Estimates from a network trained on simulations for real and hypothetical materials.

## AlHfSiOxNy glass (Al:Hf:Si = 49:26:25, O:N = 52:48)
ML-r2SCAN+rVV10 results
remark: a learned potential made the glass
modulus of elasticity in tension: 172 GPa

## rhombohedral GaGeS2 [R3m, No. 160]
ML-HSE06+D3 results
high-frequency dielectric constant ε∞: 6.94